- Ba$_{16}$CoSc$_7$Mo$_8$O$_{48}$ (Fmmm): ML-r2SCAN+U E$_f$ -3.05 eV per atom